Estimated by a model fitted to DFT

We ran ML-estimated r²SCAN+rVV10 on potassium triselenide (110) [Cmc21] on top of praseodymium(III) oxide (0001) [P-3m1] and found that its work of separation W_sep is 0.74 J m⁻².

When tantalum disilicide (10-11) [P6422] on top of lanthanum (100) [Fm-3m] is calculated with ML-estimated r²SCAN+rVV10, the work of separation W_sep is 3 J m⁻².